Estimated by a model fitted to DFT

Calculations on N on Ga's site next to interstitial F in wurtzite GaN in P63mc with ML-estimated HSE06 yield a binding energy associated with N_Ga(+1) + F_i(-1) → N_Ga–F_i(0) of 1.82 eV.

Calculations on the C_Ga-O_i pair in beta-Ga2O3 in C2/m with ML-predicted HSE06 yield an equilibrium binding energy at mid-gap of 1.15 eV.